Provenance: each value below was estimated by a machine-learned model emulating the named method, and none was calculated or measured. Some random noise has been added.

ML-estimated HSE06 total complex binding energy (summed formation energies of the neutral constituents minus that of the neutral cluster) for a dopant-vacancy complex of composition Si3NV in Ge: 1.3 eV.
Going by ML-estimated r2SCAN, the relaxed interfacial work of separation for the interface between CuPd(110) and delafossite-type PtCoO2(11-20) containing Mn impurities at 1.4e15 cm⁻² (remark: not checked against measurements) should be 4.0 J/m².
Within the ML-estimated HSE06 approximation, the binding energy (energy released when two neutral defects form a neutral pair) for Fe on the Si sublattice in the first coordination shell of a single N interstitial in SiGe takes the value 1.3 eV.
For a system consisting of the interface between Os(0001) and Nb2O5(111) (B-type pentoxide structure) containing an amount of H equivalent to 0.38 ML (remark: this method failed a lab check: a work of adhesion's change between two substrates), the ML-estimated r2SCAN+rVV10 interfacial work of separation is 1.2 J/m2.
Q: What is the ML-estimated HSE06 neutral complex binding energy for a complex of Cr at an interstitial site and the Ta_i defect at nearest-neighbour separation in SnO (P4/nmm)? A: 0.57 eV.
The ML-estimated r2SCAN data give the segregation energy (energy change on moving the dopant from inside the semiconductor to its most stable interface site) for substitutional Te on the Si site at the interface that Si(001) forms with IrO2 (rutile type) (remark: an idealized interface) as -2.3 eV.
In the case of a single Au interstitial at the interface that Si(111) forms with Ti5Sn3 (remark: an idealized interface), the energy of segregation (dopant at the optimal interface site minus dopant in the semiconductor) from ML-estimated r2SCAN is -3.3 eV.
In this work, the segregation energy (energy change on moving the dopant from inside the semiconductor to its most stable interface site) for As occupying one Si site at an interface site in the Be/SiGe(001) stack (remark: an idealized interface) at the ML-estimated r2SCAN level is -0.9 eV.
